ML-r2SCAN+rVV10 gives the (0001) surface of AgYTe<sub>2</sub> in R-3m an ionization energy of 4.79 eV. ML-r2SCAN gives the (100) surface of Gd<sub>2</sub>TiBi<sub>2</sub>O<sub>8</sub> in C2/c an ionization energy of 5.25 eV. ML-r2SCAN predicts that the (010) surface of K5Ta2Nb3O10F10 in Cm has an ionization energy of 5.74 eV. ML-r2SCAN gives the (1-11) surface of Sr<sub>2</sub>Cl<sub>3</sub>F<sub>13</sub> in P-1 an ionization energy of 8.10 eV. ML-r2SCAN predicts that the (111) surface of Ca3P2 in Ia-3 has an ionization energy of 3.48 eV. ML-r2SCAN gives the (201) surface of Cs<sub>2</sub>WO<sub>3</sub>(SeO<sub>3</sub>) in P2<sub>1</sub>3 an ionization energy of 5.56 eV. ML-r2SCAN+rVV10 predicts that the (011) surface of CaSn2S5 in Pmmn has an ionization energy of 6.25 eV. ML-r2SCAN predicts that the (110) surface of KCaP in F-43m has an ionization energy of 3.13 eV. ML-r2SCAN+rVV10 gives the (0001) surface of Rb<sub>2</sub>Ca(SeO<sub>3</sub>)<sub>2</sub> in R-3m an ionization energy of 4.47 eV. ML-r2SCAN+rVV10 predicts that the (02-21) surface of ScAsSe3 in R3m has an ionization energy of 5.48 eV. ML-r2SCAN+rVV10 predicts that the (11-20) surface of Ca<sub>3</sub>Te<sub>2</sub>Se in P6<sub>3</sub>/mmc has an ionization energy of 4.56 eV. ML-r2SCAN gives the (001) surface of Li<sub>6</sub>Ir<sub>2</sub>O<sub>7</sub> in C2/m an ionization energy of 2.71 eV.